Ca2As2TeO9 (P-1, No. 2) | ML-r2SCAN | static dielectric constant κ 11.5
ZrSi3 (P-31m, No. 162) | ML-r2SCAN | estimated band-gap energy 0.00 eV
amorphous La89Co11 oxynitride with 58% N | ML-r2SCAN with HSE06's shift (remark: a learned potential made the glass; this method failed a lab check) | estimated band gap energy by the Tauc method 2.62 eV
Li7Mg7Al9O15 (I41/amd, No. 141) | ML-r2SCAN+rVV10 | formation enthalpy -2.36 eV per atom
Li4BeBi3 (P4/mmm, No. 123), (104) slab | ML-r2SCAN+rVV10 | vacuum work function 3.86 eV
LaYO3/LaScO3 heterostructure, strained to LaScO3 (001) | an ML model of a dielectric-dependent hybrid with spin–orbit coupling (remark: this method failed a lab check) | barrier height for holes going from LaYO3 to LaScO3 -0.07 eV
Ba2ScSnO6 (I4/mmm, No. 139) | ML-r2SCAN+rVV10 | elastic shear modulus 69 GPa
TiS3 monolayer contacted by Pd(111) | ML-r2SCAN+rVV10 | unrelaxed W_sep 1.71 J m-2
amorphous Si62Pb38 oxide | ML-r2SCAN+rVV10 (remark: a learned potential made the glass) | ΔE_f -2.49 eV per atom
amorphous Si0.51Al0.25P0.24O1.995 | ML-r2SCAN+rVV10 (remark: a learned potential made the glass) | ρ 2.34 g cm⁻³
CuAg4Au5 (P4/mmm), (110) surface | ML-r2SCAN | surface formation energy 0.98 J m-2
Zn0.875Mg0.125S0.4375Se0.5625/ZnSe heterostructure, strained to Ge (110) | ML-HSE06 with spin–orbit coupling (remark: this method failed a lab check) | barrier height for electrons going from Zn0.875Mg0.125S0.4375Se0.5625 to ZnSe 0.00 eV